Machine-learning estimates, not calculations

| crystal | theory | remark | result |
|---|---|---|---|
| film of SrSn (001) on hexagonal La (0001) | ML-predicted r2SCAN+rVV10 | - | work of interfacial separation 1.49 J m-2 |
| film of NdB₃O₆ (101̄) on CaS (100) | ML-predicted r2SCAN+rVV10 | - | work of interfacial separation 0.6 J m-2 |
| P213 CoSi(110) on Aea2 Si2CN4(100) | ML-predicted r2SCAN+rVV10 | this method failed a lab check: work of separation | work of interfacial separation 1.3 J m-2 |
| film of hexagonal NbN (101̄0) on hexagonal CdS (101̄0) | ML-predicted r2SCAN+rVV10 | this method failed a lab check: work of separation | work of interfacial separation 0.53 J m-2 |
| film of SrPd₂ (111) on Cr₃C₂ (001) | ML-predicted r2SCAN+rVV10 | - | work of interfacial separation 2.35 J m-2 |
| film of MnAs (101̄0) on TaB (001) | ML-predicted r2SCAN+rVV10 | - | work of interfacial separation 2.58 J m-2 |
| film of YGa₂ (101̄1) on Ca₂PI (0001) | ML-predicted r2SCAN+rVV10 | this method failed a lab check: work of separation | work of interfacial separation 0.3 J m-2 |
| P42/mnm TaO2(110) on Fm-3m Rb2O(110) | ML-predicted r2SCAN+rVV10 | this method failed a lab check: work of separation | work of interfacial separation 1.48 J m-2 |
| film of Ni₃P (110) on In (001) | ML-predicted r2SCAN+rVV10 | - | work of interfacial separation 1.94 J m-2 |
| film of ThCl₄ (100) on Bi₂Te₃ (0001) | ML-predicted r2SCAN+rVV10 | - | work of interfacial separation 0.16 J m-2 |
| film of K₃AuO (100) on Zr₃GeO₈ (001) | ML-predicted r2SCAN+rVV10 | - | work of interfacial separation 0.65 J m-2 |
| film of HoHg (111) on Pd (100) | ML-predicted r2SCAN+rVV10 | - | work of interfacial separation 4.03 J m-2 |
| film of Bi (011̄5) on CaIn₂P₂ (101̄0) | ML-predicted r2SCAN+rVV10 | this method failed a lab check: work of separation | work of interfacial separation 0.49 J m-2 |
| film of TiGa₃ (001) on NiGe (001) | ML-predicted r2SCAN+rVV10 | - | work of interfacial separation 2.6 J m-2 |
| film of NbIr₃ (110) on TiO₂ (112) [I4₁/amd] | ML-predicted r2SCAN+rVV10 | this method failed a lab check: work of separation | work of interfacial separation 1.53 J m-2 |
| film of cubic La (111) on zinc-blende BN (110) | ML-predicted r2SCAN+rVV10 | this method failed a lab check: work of separation | work of interfacial separation 1.7 J m-2 |
| film of YZn (100) on Pd₂B (010) | ML-predicted r2SCAN+rVV10 | - | work of interfacial separation 3.42 J m-2 |
| film of AgLaOS (001) on RbGeI₃ (100) | ML-predicted r2SCAN+rVV10 | - | work of interfacial separation 0.64 J m-2 |
| P213 CoSi(110) on I4/mcm Ta2Ni(110) | ML-predicted r2SCAN+rVV10 | - | work of interfacial separation 4.89 J m-2 |
| Pb (111) on a Ta-terminated tungsten carbide-structured TaN (101̄1) substrate | ML-predicted r2SCAN+rVV10 | this method has passed no lab check, and failed one on pairs that react | work of separation (WoS) 2.4 J m-2 |
| Fm-3m CaF2(110) on I-42d CuAlSe2(110) | ML-predicted r2SCAN+rVV10 | - | work of interfacial separation 0.95 J m-2 |
| film of Pt₅Se₄ (001) on SnO₂ (100) | ML-predicted r2SCAN+rVV10 | this method failed a lab check: work of separation | work of interfacial separation 0.64 J m-2 |
| Pm-3m HoRh(100) on P6/mmm YCo5(0001) | ML-predicted r2SCAN+rVV10 | - | work of interfacial separation 4.26 J m-2 |
| film of Cu₃Sn (001) on Sm₂O₂S (0001) | ML-predicted r2SCAN+rVV10 | this method failed a lab check: work of separation | work of interfacial separation 0.6 J m-2 |
| Cd (0001) on an IrO₂ (110) substrate | ML-predicted r2SCAN+rVV10 | this method has passed no lab check, and failed one on pairs that react | work of separation (WoS) 1.8 J m-2 |
| film of Ag (100) on TiRe (110) | ML-predicted r2SCAN+rVV10 | - | work of interfacial separation 3.27 J m-2 |
| film of Ba₂Nb₅O₉ (001) on Re (0001) | ML-predicted r2SCAN+rVV10 | - | work of interfacial separation 1.96 J m-2 |
| film of InSb (100) on LaBr₃ (112̄0) | ML-predicted r2SCAN+rVV10 | - | work of interfacial separation 0.23 J m-2 |
| film of Ge (100) on CoAsS (100) | ML-predicted r2SCAN+rVV10 | - | work of interfacial separation 1.73 J m-2 |
| film of ErMg (110) on hexagonal La (0001) | ML-predicted r2SCAN+rVV10 | - | work of interfacial separation 1.84 J m-2 |
| film of Ca (111) on Nb₃Se₄ (101̄0) | ML-predicted r2SCAN+rVV10 | - | work of interfacial separation 1.55 J m-2 |
| film of Ni (100) on Ti₂AlN (101̄0) | ML-predicted r2SCAN+rVV10 | - | work of interfacial separation 3.01 J m-2 |